Q: What does ML-r²SCAN+rVV10 give for a-Y2O3-B2O3-Al2O3-HfO2 (27.6 mol% HfO2, 26.7 mol% B2O3 and 16.4 mol% Al2O3, balance Y2O3) (remark: a learned potential made the glass)?
A: The density is 4.92 g/cm³.

Task: estimate the ML-r²SCAN+rVV10 result for a neutral Cu vacancy defect in Cu4SiTe4 (P-43m) (under copper-rich conditions).
Answer: formation energy -0.21 eV

Q: What does ML-DFT (r2SCAN) give for the (101) face of Au3In2Zr2F (I-4)?
A: The surface energy is 1.01 J/m2.

Q: What does ML-r²SCAN with HSE06's shift give for a-TaO1.25N0.83 (remark: a learned potential made the glass; this method failed a lab check)?
A: The predicted Tauc gap is 3.29 eV.

Q: What does ML-r²SCAN+rVV10 give for ML WSi2N4/NiSi2(110)?
A: The unrelaxed work of separation is 0.34 J/m².

Task: estimate the ML model of a dielectric-dependent hybrid + spin-orbit coupling result for PbSnO3/Y0.5Bi0.5Ga0.75Lu0.25O3 on NaNbO3(001) (remark: this method failed a lab check).
Answer: electron barrier from the first layer into the second 1.42 eV

Task: estimate the ML-DFT (r2SCAN) result for CdSn2O4 (I41/a).
Answer: bulk modulus 99 GPa

Task: estimate the ML-DFT (r2SCAN) result for the (100) face of yttrium digermanate (P41212) (from the bulk band edges).
Answer: ionization energy 8.41 eV